## K3InO3 (C2/m), (11-1) surface plane
ML-r2SCAN results
ionization potential: 3.3 eV

## AgZn2GaTe4 (I-42m), (102) surface plane
ML-r2SCAN+rVV10 results
ionization potential: 5.3 eV